Machine-learning estimates, not calculations

## cubic Mo3Ga(110) on top of cubic bismuth iridate (110)
ML-estimated r²SCAN+rVV10 results
work of separation: 4.1 J/m²

## orthorhombic zirconium digermanide (010) on top of orthorhombic platinum digermanide (010)
ML-estimated r²SCAN+rVV10 results
work of separation: 2.4 J/m²

## Pm-3m TmMg(100) on Pnnm CrB4(101)
ML-estimated r²SCAN+rVV10 results
work of separation: 3.9 J/m²

## AgMg(110) on MgTiO3(10−14) (ilmenite structure)
ML-estimated r²SCAN+rVV10 results
remark: this method failed a lab check: a work of adhesion's change between two substrates
work of separation: 0.8 J/m²